Estimates, from a fitted model

Answer: the room-temperature ML-estimated Debye temperature θ_D of VSb0.4As0.6O4 is 433 K.
Under ambient conditions, holmium monoxide (HoO) has an ML-estimated Debye temperature of 383 K.
We note that Ni2CoIn has an ML-estimated Debye θ of 302 K.
Bear in mind that Eu0.25Bi0.75BrO has an ML-estimated Debye temperature Θ_D of 193 K.
Nominal ML-estimated Debye temperature θ_D of CaBe4IrSi2: 441 K
Ni6Ti6C exhibits an ML-estimated Debye characteristic temperature of 430 K.
Importantly, the ML-estimated Debye temperature of BaSrSb is 220 K.
At 300 K, Mn2.95Ga0.9Si0.1 has an ML-estimated Debye temperature θ_D of 318 K.
Here, Ce3Sn4Pt3 has an ML-estimated Debye temperature θ_D of 218 kelvins.
% HoSi4W: ML-estimated Debye temperature = 432 K
Thanks — so ErCu2Si2 has an ML-estimated Debye temperature Θ_D of 470 K, right?
Furthermore, LiFe0.18Mn0.82PO4 (Pnma, #62) exhibits an ML-estimated characteristic Debye temperature of 580 K.